Crystal, Method, Remark, Result
a-Ge₀.₆₉Ti₀.₃₁O₁.₀₆₃N₀.₆₂₄, ML-hybrid DFT (HSE06), a learned potential made the glass, estimated electronic band gap taking tail states into account 3.11 eV
amorphous 59.2MgO-16.4Ta₂O₅-15.1Sc₂O₃-9.2SiO₂ (mol%), ML-hybrid DFT (HSE06), a learned potential made the glass, estimated electronic band gap taking tail states into account 5.08 eV
a-Ga₂₉Te₄₁Se₃₀, ML-hybrid DFT (HSE06), a learned potential made the glass, estimated Eg excluding tail states 1.62 eV
a-As₃₁Si₂₈Sb₁₂S₂₉, ML-r²SCAN+D3, a learned potential made the glass, estimated Eg excluding tail states 1.56 eV
amorphous Si80Ta17Sc3 oxide, ML-hybrid DFT (HSE06), a learned potential made the glass, estimated electronic band gap taking tail states into account 5.42 eV
a-Si₀.₈₁Ta₀.₁₉O₁.₆₈₄N₀.₂₇₄, ML-hybrid DFT (HSE06), a learned potential made the glass, estimated electronic band gap taking tail states into account 3.79 eV
a-Si₀.₇₂Ta₀.₁₇Y₀.₁₁O₁.₂₅₉N₀.₅₁₄, ML-hybrid DFT (HSE06), a learned potential made the glass, estimated electronic band gap taking tail states into account 3.70 eV
amorphous Y51Sb49 oxynitride with 35% N, ML-DFT (r2SCAN), a learned potential made the glass, estimated electronic band gap taking tail states into account 2.37 eV